Approximate values: calculated results with some random noise added.

The approximate DFT (r2SCAN) upper bound on the migration barrier (in all three dimensions) for migration of the N interstitial in zircon-type hafnium orthosilicate (3- charge state) is about 1.66 eV.
The short answer is that the approximate DFT (r2SCAN) upper bound on the migration barrier (within the (1 0 0) plane) for migration of the Na interstitial in θ-aluminium oxide (1+ charge state) is 1.9 eV.
Next is Sb migration by the interstitial mechanism in LiTaO3 (R3c, rhombohedral, charge +3), where approximate DFT (r2SCAN) puts the upper bound on the migration barrier (in all three dimensions) at about 4.37 eV.
According to approximate DFT (r2SCAN), the upper bound on the migration barrier (in all three dimensions) for migration of the Zr interstitial in hexagonal lanthanum(III) oxide (4+ charge state) equals about 2.8 eV.
Density functional theory with approximate DFT (r2SCAN) puts the upper bound on the migration barrier (in all three dimensions) for As migration by the interstitial mechanism in SiC (P63mc, 4H, charge +3) at about 2.49 eV.
The approximate DFT (r2SCAN) number for the upper bound on the migration barrier (in all three dimensions) of diffusion of the C_O-V_O complex in zircon-type hafnium orthosilicate (2- charge state) (remark: At the highest saddle the closed shell isn't the lowest electronic state) is 3.93 eV.
For the upper bound on the migration barrier (in all three dimensions) for diffusion of the Ti_Ga-V_Ga complex in β-gallia (2- charge state), the approximate DFT (r2SCAN) value is 3.50 eV.
